Surrogate-model predictions

Formula  Theory  Work of separation per unit area [J/m2]
ScF$_{3}$(110) (Pm-3m)/AlInN$_{2}$(100) (Pmc2$_{1}$) [wurtzite (11-20)] junction  ML-estimated r2SCAN+rVV10  1.9